## amorphous Y$_{22.3}$Ta$_{9.6}$Si$_{3.5}$O$_{64.5}$
ML-r²SCAN with HSE06's shift results
remark: a learned potential made the glass; this method failed a lab check
estimated Tauc gap: 5.16 eV

## amorphous Si$_{24}$Sr$_{11.6}$Al$_{1.9}$O$_{62.5}$
ML-r²SCAN with HSE06's shift results
remark: a learned potential made the glass; this method failed a lab check
estimated Tauc gap: 6.30 eV

## amorphous Mg81W19 oxide
ML-r²SCAN with HSE06's shift results
remark: a learned potential made the glass; this method failed a lab check
estimated Tauc gap: 4.37 eV

## amorphous Hf$_{24}$Al$_{9.1}$Ti$_{1.7}$O$_{65.2}$
ML-r²SCAN with HSE06's shift results
remark: a learned potential made the glass; this method failed a lab check
estimated Tauc gap: 4.54 eV